NiIr₂S₄ (space group No. 227) by ML-DFT (r2SCAN) => solar absorptance at zero transmittance 58 %